Calculated results with some random noise added

β-Ga2O3, Li on Ga's site next to a vacancy of O by approximate HSE06 → binding energy (positive if they attract) (Li_Ga(-1) + v_O(+2) → Li_Ga–v_O(+1)) 1.56 eV
diamond cubic Si [Fd-3m], Ge_Si-N_i pair by approximate HSE06 → equilibrium binding energy at the valence band's top 0.4 eV
wurtzite GaN, complex of substitutional Li on the Ga sublattice and S in place of one N atom by approximate HSE06 → binding energy (positive if they attract) (Li_Ga(-1) + S_N(+1) → Li_Ga–S_N(0)) 1.25 eV
monoclinic ZrO2 [P21/c], complex of Cl replacing an O atom and a V_O vacancy by approximate HSE06 → energy gain upon Cl_O(+1) + v_O(+2) → Cl_O–v_O(+3) 0.45 eV
4H-SiC, single S atom replacing C next to substitutional As on the Si site by approximate HSE06 → complex binding energy, As_Si(+1) + S_C(+1) → As_Si–S_C(+2) -0.09 eV
m-HfO2, Si_Hf substitutional defect with In on the Hf sublattice as its nearest neighbour by approximate HSE06 (remark: the host may rearrange around In_Hf–Si_Hf(+2); the host may rearrange around In_Hf(+1)) → binding energy (positive if they attract) (In_Hf(+1) + Si_Hf(+1) → In_Hf–Si_Hf(+2)) 0.64 eV
alpha-quartz SiO2, N-on-O substitution and substitutional Mg on the Si site side by side by approximate HSE06 (remark: Mg_Si–N_O can rearrange into a lower defect; the host may rearrange around Mg_Si(+1); a lower state of Mg_Si(+1) may be missing) → binding energy (positive if they attract) (Mg_Si(+1) + N_O(+1) → Mg_Si–N_O(+2)) 4.61 eV
w-AlN, one S atom in place of a host N atom in the first coordination shell of a single C atom replacing N by approximate HSE06 → defect-pair binding energy for C_N(0) + S_N(+1) → C_N–S_N(+1) 0.42 eV